Predictions of a model fitted to DFT for known or invented materials

Compound; Space group; System; Method; Remark; Result
amorphous Se0.68Si0.18Sb0.14; -; -; ML-r2SCAN+rVV10; a learned potential made the glass; tensile modulus 14.1 GPa
MgSnGa2GeTe3; Pc; -; ML-r²SCAN; -; r2SCAN electronic dielectric constant 10.8
La3Cu2Ga4; P-3m1; -; ML-r²SCAN; -; unscreened plasma frequency 2.96 eV
ZnSnP2; I-42d; Mn_Sn center; ML-HSE; further charges may be stable; acceptor ionization energy (0/-) 0.31 eV
LiCu(SeO4)F; C2/c; -; ML-HSE; -; high-frequency dielectric constant ε_∞ 2.88
SrTiP2SO11; Cm; -; ML-r²SCAN; -; static dielectric constant 11.8
BaTb2O4; Imm2; -; ML-HSE; -; high-frequency dielectric constant ε_∞ 3.80
RbZr3Br8; C2/m; -; ML-r2SCAN+rVV10; -; average electron effective mass 4.5 m₀
KNaLiSbO4; P-1; -; ML-r²SCAN; -; effective mass (holes) 10.2 m₀
monolayer PtSe2 on Ru(11-20); -; -; ML-r2SCAN+rVV10 with HSE06 band edges; this method failed a lab check; φ_Bn 1.53 eV
amorphous Ag17Se75S8; -; -; ML-r2SCAN+rVV10; a learned potential made the glass; tensile modulus 21.1 GPa
(112)-oriented Li5Mn2InF12 surface; P-1; -; ML-r2SCAN+U; -; ionization potential 5.84 eV